Machine-learning estimates, not calculations

{"compound": "orthorhombic PtSi (100)/hexagonal YSF (0001) stack", "method": "estimated r²SCAN+rVV10", "remark": "this method failed a lab check: work of separation", "work per unit area to separate the interface into two free surfaces [J/m2]": 0.8}